Surrogate-model predictions

wurtzite AlN [P63mc], Cl on N's site next to Si on Al's site / ML-estimated HSE06 hybrid DFT / binding energy for EF = Ev + Eg/2 (energy released on pairing) -1.43 eV